| crystal | symmetry | system | theory | remark | result |
|---|---|---|---|---|---|
| La-Cu compound La$_{2}$Cu$_{3}$ | Cmcm, #63 | - | ML-DFT-r2SCAN | - | bulk modulus 56 GPa |
| Hf$_{2}$In$_{2}$Ga$_{3}$SbO$_{12}$ | Amm2, #38 | - | ML-DFT-r2SCAN | - | formation energy per atom -2.33 eV per atom |
| Sr2NiTe2Rh | P21/c | - | ML-DFT-r2SCAN | - | shear elastic modulus 25.4 GPa |
| barium palladium scandium oxide BaPdSc$_{2}$O$_{6}$ | P2$_{1}$/c, #14 | (101) surface, from the bulk band edges | ML-DFT-HSE06 | - | VBM depth below vacuum 5.58 eV |
| Zr$_{5}$Si$_{4}$O$_{2}$S$_{4}$ | I4mm, #107 | (110) surface | ML-DFT-r2SCAN | - | γ$_{surf}$ 1.19 J/m^2 |
| AlB2-type YSi$_{2}$(11-20) contact to cubic Ca$_{3}$SnO(110) | - | - | ML-r2SCAN+rVV10 with HSE06 band edges | this method failed a lab check | n-SBH 0.68 eV |
| amorphous Si54B46 oxynitride with 13% N | - | - | ML-DFT-r2SCAN | a learned potential made the glass | static k value 3.95 |
| amorphous silicon aluminum scandium oxynitride (Al/(Si+Al+Sc) = 0.4, Sc/(Si+Al+Sc) = 0.04, N/(N+O) = 0.37) | - | - | an ML model of a learned potential | - | density 2.81 g/cm^3 |
| Be-Cu compound Be$_{2}$Cu$_{3}$ | P-1, #2 | - | ML-DFT-r2SCAN | - | shear elastic modulus 66 GPa |
| platinum molybdenum selenide PtMo$_{7}$Se$_{16}$ | Fm-3c, #226 | - | ML-r2SCAN+rVV10 | - | formation energy per atom -0.61 eV per atom |
| amorphous In$_{0.11}$Se$_{0.89}$ | - | - | ML-r2SCAN with HSE06's shift | a learned potential made the glass; this method failed a lab check | estimated optical band gap (Tauc) 1.29 eV |
| indium tantalum telluride In$_{3}$TaTe$_{4}$ | I-43m, #217 | - | ML-DFT-r2SCAN | - | ε$_{∞}$ (r2SCAN) 11.1 |